Values estimated by a neural network for real and hypothetical materials

| formula | symmetry | functional | remark | result |
|---|---|---|---|---|
| Ti5WGa2 | P-4m2 | ML-DFT (r2SCAN) | - | shear modulus 57 GPa |
| Sr4Nb6ON12 | I-43m | ML-DFT (r2SCAN) | without LO-TO splitting | highest zone-center phonon 960 cm-1 |